1. AlSiAgCO6 (space group Fmm2): ML-r2SCAN+SOC electronic band gap at the r2SCAN+SOC level 3.1 eV
2. AcTeF (space group P63/mmc): ML-r2SCAN shifted to the HSE06 gap predicted excess of the optical onset over the energy gap 0.14 eV
3. Ce2OF4 (space group R-3m): ML-r2SCAN+U shifted to the HSE06 gap Abbe number V_d 64
4. La2Ir4ZnSn3 (space group P-4m2): ML-r2SCAN ρ_0λ product 18 ×10⁻¹⁶ Ω m²
5. holmium aluminate (space group Pnma), at 300 K: ML-r2SCAN+U percentage contribution of tunneling to thermal conductivity 5
6. Y3Fe3Si2Ru16 (space group P3m1): ML-r2SCAN interband contribution to ε_2 at 5 eV 9
7. Ce8Zn2Al (space group C2/m): ML-r2SCAN single-crystal elastic constant C44 27 GPa
8. Sr3FeO4 (space group Pmn21): ML-r2SCAN atomic volume 17 Å^3/atom